| crystal | functional | remark | electron injection barrier [eV] |
|---|---|---|---|
| Ta2Se (001) (P4/nmm)/As2Te3 (001) (C2/m) interface | ML-r²SCAN+rVV10 with HSE06 band edges | this method failed a lab check | 0.05 |
| Rh (110) (Fm-3m)/CdZnTe2 (100) (P-4m2) [zincblende (110)] interface | ML-r²SCAN+rVV10 with HSE06 band edges | this method failed a lab check | 0.65 |
| PtSe2 (0001) (P-3m1)/Gd2Ti2O7 (110) (Fd-3m) interface | ML-r²SCAN+rVV10 with HSE06 band edges | this method failed a lab check; 4f levels left out | 2.27 |
| Fm-3m Ir(110) on F-43m AlP(110) | ML-r²SCAN+rVV10 with HSE06 band edges | this method failed a lab check | 0.77 |
| P63/mmc AlTi4N3(0001) on Fd-3m CoCr2O4(110) | ML-r²SCAN+rVV10 with HSE06 band edges | this method failed a lab check | 1.68 |
| Fm-3m TiN(100) on Fm-3m K2O(110) | ML-r²SCAN+rVV10 with HSE06 band edges | this method failed a lab check | 0.31 |
| Pm-3m TmAu(110) on P-3m1 MgBr2(0001) | ML-r²SCAN+rVV10 with HSE06 band edges | this method failed a lab check; 4f levels left out | 0.54 |
| Sb2Te (0001) (P-3m1)/InVO4 (011) (Cmcm) interface | ML-r²SCAN+rVV10 with HSE06 band edges | this method failed a lab check | 1.00 |